Machine-learning estimates (not first-principles results).

Compound	Space group	Functional	ε<sub>2</sub> at 1.25 eV excluding the intraband (Drude) term
Y2Mg2ZrPd3	P2/m	ML-DFT-r2SCAN	25.5
Zr2ZnHgS4	Amm2	ML-DFT-r2SCAN	7.9
Mg-Cu-Sn compound Mg<sub>5</sub>Cu<sub>4</sub>Sn	C2/m, monoclinic	ML-DFT-r2SCAN	36.5
zinc nickel antimonide Zn<sub>2</sub>Ni<sub>2</sub>Sb	P4/mbm, tetragonal	ML-DFT-r2SCAN	31.4
MgZr<sub>2</sub>Zn<sub>3</sub>Ga<sub>2</sub>Pt	P-3m1, trigonal	ML-DFT-r2SCAN	27.9
tantalum palladium antimonide Ta<sub>6</sub>PdSb	Cmcm, orthorhombic	ML-DFT-r2SCAN	37.6
Ba-Mg-Al compound BaMg<sub>6</sub>Al<sub>2</sub>	P4/mmm, tetragonal	ML-DFT-r2SCAN	40.3
Mg4Ni6Sn12As9P5	I4/mmm	ML-DFT-r2SCAN	24.3